ML-r2SCAN+rVV10 gives Rb3VS4 (Pnma) a bulk modulus B0 of 21.0 GPa. ML-DFT (r2SCAN) predicts that orthorhombic CeCoGe (Pnma) has a bulk modulus B0 of 79 GPa. ML-DFT (r2SCAN) gives rhombohedral Na2Ti4Hf4VN11 (R-3m) a bulk modulus B0 of 193 GPa. ML-DFT (r2SCAN) gives TmCu4Al8 (P-3m1) a bulk modulus B0 of 113 GPa.